Machine-learning estimates, not calculations

ML-predicted HSE06 hybrid DFT predicts that a Ba–Y defect pair (Ba<sub>Al</sub>–Y<sub>Al</sub>) in θ-Al<sub>2</sub>O<sub>3</sub> [C2/m, #12] has a pair binding energy for Ba<sub>Al</sub> (q = +1) + Y<sub>Al</sub> (q = 0) → (Ba<sub>Al</sub>-Y<sub>Al</sub>) (q = +1) (positive = bound) of 0.35 eV.